Machine-learning estimates, not calculations

## c-Si, complex of vanadium at an interstitial site and cobalt at an interstitial site
ML-estimated HSE06 results
remark: shallow levels aren't counted
E(+2/+1) - E_VBM: 0.45 eV

## bcc Mo, arsenic–vacancy pair moving on the molybdenum sublattice
ML-predicted r2SCAN results
migration barrier: 1.56 eV

## tetragonal ZrO2, interstitial silver (Ag(i)) diffusion, +1 charge state
ML-r2SCAN results
migration barrier: 1.7 eV

## zinc-blende GaAs, fluorine–silicon defect pair (F(i)–Si(Ga))
ML-predicted HSE06 results
association energy (positive = bound) for (Si(Ga)–F(i))^0 formed from Si(Ga)^+1 + F(i)^-1: 0.49 eV

## zinc-blende GaP (F-43m), Zn on Ga's site next to interstitial C
ML-estimated HSE06 results
association energy (positive = bound) for (Zn(Ga)–C(i))^0 formed from Zn(Ga)^-1 + C(i)^+1: 0.82 eV

## wurtzite ZnO, zinc–aluminum defect pair (Zn(i)–Al(Zn))
estimated HSE06 results
association energy (positive = bound) for (Al(Zn)–Zn(i))^+1 formed from Al(Zn)^+1 + Zn(i)^+2 + 2 e⁻: -0.68 eV

## rutile TiO2 (P42/mnm, tetragonal), vacancy–lutetium defect pair (VO–LuTi)
ML-estimated HSE06 results
association energy (positive = bound) for Fermi level at the host's own trapped hole's level: 0.01 eV

## m-HfO2, nickel–lanthanum defect pair (Ni(i)–La(Hf))
estimated HSE06 results
association energy (positive = bound) for (La(Hf)–Ni(i))^+2 formed from La(Hf)^-1 + Ni(i)^+3: 1.02 eV

## Si2N2O (Cmc21), vacancy of O next to interstitial Cu
estimated HSE06 results
remark: shallow levels aren't counted
E(+2/+1) - E_VBM: 0.5 eV

## rhombohedral LaAlO3, strontium–beryllium defect pair (SrLa–BeLa)
ML-estimated HSE06 results
remark: shallow levels aren't counted
E(+2/+1) - E_VBM: 0.19 eV

## periclase (MgO), carbon–silver defect pair (CO–AgMg)
surrogate HSE06 results
association energy (positive = bound) for (Ag(Mg)–C(O))^-3 formed from Ag(Mg)^-1 + C(O)^-2: -0.4 eV

## bulk 2H-WS2, interstitial antimony (Sb(i)) diffusion, +1 charge state
ML-r2SCAN results
migration barrier: 0.94 eV

## zinc-blende InP, oxygen–hafnium defect pair (OP–HfIn)
ML-HSE06 results
remark: shallow levels aren't counted
E(+1/0) - E_VBM: 0.97 eV

## wurtzite AlN (P63mc, hexagonal), niobium–indium defect pair (NbAl–InAl)
ML-predicted HSE06 results
association energy (positive = bound) for neutral defects: 0.11 eV

## InGaZnO4 (P2/m), Al on Zn's site next to Fe on Ga's site, an ordered alloy
ML-predicted HSE06 results
remark: shallow levels aren't counted
E(+2/+1) - E_VBM: 0.03 eV

## zinc-blende BAs, interstitial molybdenum (Mo(i)) diffusion, +3 charge state
estimated HSE06 results
migration barrier: 2.82 eV

## ordered Hf0.5Zr0.5O2 (Pc, monoclinic), zinc–titanium defect pair (ZnZr–TiHf), modeled as an ordered alloy
ML-predicted HSE06 results
remark: shallow levels aren't counted
E(0/-1) - E_VBM: 1.12 eV

## 4H-SiC, magnesium–beryllium defect pair (MgSi–BeC)
ML-estimated HSE06 results
remark: shallow levels aren't counted
E(0/-1) - E_VBM: 1.21 eV

## CdTe (F-43m), Si migration by the vacancy mechanism, zinc-blende, on Cd's site, paired with a vacancy of Cd, charge 0
estimated HSE06 results
migration barrier: 1.98 eV

## wurtzite BeO, beryllium–phosphorus defect pair (Be(i)–P(Be))
ML-estimated HSE06 results
association energy (positive = bound) for p-type limit, EF = Ev: -3.72 eV

## diamond-cubic Ge (Fd-3m, cubic), nickel–gold defect pair (Ni(i)–Au(Ge))
ML-estimated HSE06 results
association energy (positive = bound) for (Au(Ge)–Ni(i))^-1 formed from Au(Ge)^-1 + Ni(i)^0: 0.65 eV

## corundum Al2O3, interstitial lutetium (Lu(i)) diffusion, +1 charge state
ML-r2SCAN results
migration barrier: 2.52 eV

## h-BN, niobium–magnesium defect pair (NbB–MgB)
estimated HSE06 results
remark: shallow levels aren't counted
E(+1/0) - E_VBM: 2.73 eV

## zinc-blende GaSb (F-43m), Mo on Ga's site next to interstitial Ni
ML-predicted HSE06 results
association energy (positive = bound) for neutral defects: 0.18 eV